Predictions of a model fitted to DFT for known or invented materials.

When tetragonal Sc<sub>3</sub>In<sub>24</sub>Ga<sub>3</sub>Br<sub>4</sub> (space group I4/mmm) is calculated with ML-r2SCAN, the total DOS at the Fermi energy is 0.381 per eV per atom. We ran ML-r2SCAN on trigonal Sc<sub>4</sub>MnAl<sub>5</sub>Ni<sub>2</sub>Rh<sub>6</sub> (space group P3m1) and found that its resistivity–mean free path product (ρλ) is 24.7 ×10⁻¹⁶ Ω m². We ran ML-r2SCAN on Mo2Ir2Cu (space group P-3m1) and found that its −ε′/ε″ (633 nm) is 0.04. We ran ML-r2SCAN on Y3SiN4F (space group Pnma) (at 300 K) and found that its wavenumber below which vibrational modes carry 50% of the heat current is 69.3 cm^-1. We ran ML-r2SCAN on hexagonal Ca<sub>2</sub>CoZn<sub>2</sub>P<sub>3</sub> (space group P6<sub>3</sub>/mmc) and found that its average longitudinal optical (LO) phonon energy is 36.8 meV. We ran ML-r2SCAN on hexagonal Y<sub>4</sub>AlC<sub>2</sub>S (space group P-6m2) and found that its ε<sub>2</sub> at 1 eV excluding the intraband (Drude) term is 10.4. We ran ML-r2SCAN+rVV10 on Ca3GeS (space group Pm-3m) and found that its predicted min. direct gap is 0.31 eV. We ran ML-PBEsol on monoclinic MoMn<sub>5</sub>N<sub>3</sub> (space group Cm) and found that its FM stabilisation energy against the most favourable competing order is -12 meV per magnetic atom. When hexagonal MgScHCl<sub>4</sub> (space group P6<sub>3</sub>/mmc) is calculated with ML-r2SCAN+rVV10 shifted to the HSE06 gap, the n at 589 nm is 1.85. When cubic CaInF<sub>6</sub> (space group Fm-3m) is calculated with ML-r2SCAN, the imaginary part of the dielectric function at 633 nm is 0.1. We ran ML-r2SCAN on cubic CaCo<sub>3</sub>Ni<sub>2</sub>Pt<sub>3</sub> (space group Pm-3m) and found that its formation energy with SOC is -0.16 eV per atom. We ran ML-r2SCAN with HSE06 band edges on Vac<sub>N</sub> in monoclinic GaB<sub>2</sub>N<sub>3</sub> (space group Cc) (remark: further charges may be stable) and found that its donor ionization energy (+/0) is 1.46 eV.